Estimates for ideal, clean interfaces

surrogate r2SCAN+rVV10 run on film of cubic InSb(100) on rock-salt CdO(100) finished: ideal work of separation (W_sep) = 0.8 J m-2
surrogate r2SCAN+rVV10 run on Fm-3m La(100) on P4/mbm YB4(001) finished: ideal work of separation (W_sep) = 5.1 J m-2
surrogate r2SCAN+rVV10 run on film of monoclinic Ca3V2O8(100) on tetragonal KAgO(110) finished: ideal work of separation (W_sep) = 0.8 J m-2
surrogate r2SCAN+rVV10 run on film of A15 Cr3Si(110) on tetragonal CuGaS2(110) (remark: this method failed a lab check: work of separation) finished: ideal work of separation (W_sep) = 3 J m-2
surrogate r2SCAN+rVV10 run on film of rock-salt GdSb(100) on tetragonal Ba2CaWO6(110) (remark: this method failed a lab check: work of separation) finished: ideal work of separation (W_sep) = 1.4 J m-2
surrogate r2SCAN+rVV10 run on film of A15 Nb3Au(110) on MAX-phase Ti2AlN(0001) finished: ideal work of separation (W_sep) = 4.5 J m-2
surrogate r2SCAN+rVV10 run on Fm-3m InTe(100) on Im-3m Na(100) finished: ideal work of separation (W_sep) = 0.8 J m-2
surrogate r2SCAN+rVV10 run on film of β-Ba2TiO4(001) on tetragonal Rb2CaH4(001) finished: ideal work of separation (W_sep) = 0.4 J m-2
surrogate r2SCAN+rVV10 run on film of cubic LiZn(110) on rhombohedral RbDyO2(10-14) (remark: this method failed a lab check: work of separation) finished: ideal work of separation (W_sep) = 0.9 J m-2
surrogate r2SCAN+rVV10 run on film of hexagonal Be(10-11) on fcc Pt(111) finished: ideal work of separation (W_sep) = 5.1 J m-2
surrogate r2SCAN+rVV10 run on film of cubic Ge(100) on cubic CdS(110) finished: ideal work of separation (W_sep) = 1 J m-2
surrogate r2SCAN+rVV10 run on film of hexagonal Zr5Si3(0001) on tetragonal CdAs2(100) (remark: this method failed a lab check: work of separation) finished: ideal work of separation (W_sep) = 2.6 J m-2
surrogate r2SCAN+rVV10 run on Pm-3m Na3OCl(110) on Cmcm TlI(001) finished: ideal work of separation (W_sep) = 0.7 J m-2
surrogate r2SCAN+rVV10 run on film of β-W(110) on α-Ta(110) finished: ideal work of separation (W_sep) = 5.2 J m-2
surrogate r2SCAN+rVV10 run on film of hexagonal WN(10-10) on cubic Co2MnGa(100) finished: ideal work of separation (W_sep) = 3.8 J m-2
surrogate r2SCAN+rVV10 run on Fd-3m LiGa(110) on Fm-3m LaMg3(110) finished: ideal work of separation (W_sep) = 1.6 J m-2
surrogate r2SCAN+rVV10 run on Fm-3m LaH2(111) on P63/mmc AuSn(10-11) finished: ideal work of separation (W_sep) = 1.8 J m-2
surrogate r2SCAN+rVV10 run on film of trigonal Sc2C(0001) on rhombohedral CuAlO2(11-20) (remark: this method failed a lab check: work of separation) finished: ideal work of separation (W_sep) = 2.2 J m-2
surrogate r2SCAN+rVV10 run on film of tetragonal CuAu(001) on tetragonal HgI2(001) (remark: this method failed a lab check: work of separation) finished: ideal work of separation (W_sep) = 1.3 J m-2
surrogate r2SCAN+rVV10 run on film of monoclinic NbTe2(20-1) on hexagonal AuSn(0001) finished: ideal work of separation (W_sep) = 0.9 J m-2
surrogate r2SCAN+rVV10 run on TaN-terminated Ta2N(10−11)/La(111) interface (remark: this method has passed no lab check, and failed one on pairs that react) finished: separation work = 2.7 J m-2
surrogate r2SCAN+rVV10 run on Cmcm CrB(010) on Cmce Ba5Sb4(100) (remark: this method failed a lab check: work of separation) finished: ideal work of separation (W_sep) = 2.2 J m-2
surrogate r2SCAN+rVV10 run on Fm-3m Li2O(111) on I4/mmm Ba2ZnN2(001) finished: ideal work of separation (W_sep) = 0.7 J m-2
surrogate r2SCAN+rVV10 run on film of orthorhombic LaRh(010) on body-centered tetragonal In(110) finished: ideal work of separation (W_sep) = 1.8 J m-2
surrogate r2SCAN+rVV10 run on film of hexagonal WC(10-10) on tetragonal Sr2Nb5O9(001) finished: ideal work of separation (W_sep) = 2.8 J m-2
surrogate r2SCAN+rVV10 run on film of hexagonal Co(0001) on cubic LaPb3(100) finished: ideal work of separation (W_sep) = 2.5 J m-2
surrogate r2SCAN+rVV10 run on TiAl(101) on Al-ended Ta2AlC(0001) (211 MAX structure) (remark: this method has passed no lab check, and failed one on pairs that react) finished: separation work = 3.3 J m-2
surrogate r2SCAN+rVV10 run on film of hcp Os(10-11) on C15 YRh2(100) finished: ideal work of separation (W_sep) = 4.5 J m-2
surrogate r2SCAN+rVV10 run on HfSiO4(101)/Ce(111) interface (remark: this method failed a lab check: a work of adhesion's change between two substrates) finished: separation work = 2.1 J m-2
surrogate r2SCAN+rVV10 run on film of A15 Nb3Au(111) on monoclinic TaTe2(20-1) finished: ideal work of separation (W_sep) = 2.3 J m-2
surrogate r2SCAN+rVV10 run on film of orthorhombic AuSn4(010) on cubic Li2AgSb(100) (remark: this method failed a lab check: work of separation) finished: ideal work of separation (W_sep) = 1.1 J m-2
surrogate r2SCAN+rVV10 run on film of CrB-type TaB(111) on orthorhombic Ta5B6(010) finished: ideal work of separation (W_sep) = 5.7 J m-2